* Be2Sn2As3P (space group C2): ML-r2SCAN mean κ_lat at 300 K with no phonon–isotope scattering (r2SCAN phonon BTE) 26 W/m-K
* In0.4375Ga0.5625As/InAs0.25P0.75 interface grown on InP(001): ML-HSE06 with spin–orbit coupling (remark: this method failed a lab check) barrier height for holes going from In0.4375Ga0.5625As to InAs0.25P0.75 0.3 eV
* SrCaVMoO6 (space group P21, monoclinic): ML-r2SCAN+U m_e* 1.7 mₑ
* LiAl3As2Te2 (space group P-4m2, tetragonal), (001) surface: ML-r2SCAN+rVV10 γ_surf 0.5 J/m^2
* Au4In3 (space group I4/mmm): ML-r2SCAN G-modulus 16 GPa
* Y5Si3 on Cd2SeTe(001): ML-r2SCAN with HSE06 band edges (remark: this method failed a lab check) electron injection barrier -0.3 eV
* cubic ZnSe(110)/cubic CoCr2O4(110): ML-r2SCAN+rVV10 with HSE06 band edges barrier height for holes going from ZnSe to CoCr2O4 0.7 eV
* YC3N5 (space group P-1, triclinic): ML-r2SCAN+rVV10 incompressibility 77 GPa
* AgMg(110) on Na2O(111) (antifluorite structure): ML-r2SCAN+rVV10 (remark: this method failed a lab check) ideal work of separation 0.4 J/m^2
* Rb3Ho3As4S12 (space group P1, triclinic): ML-HSE06 high-frequency relative permittivity 5.0
* icosahedral boron arsenide (B6As), Al_As: ML-r2SCAN with HSE06 band edges (remark: further charges may be stable) (−1/0) thermodynamic transition level above the valence band edge 1.4 eV
* KCr(TeO3)2 (space group R3, rhombohedral): ML-r2SCAN+U (remark: without LO-TO splitting) ω_max(Γ) 765 cm⁻¹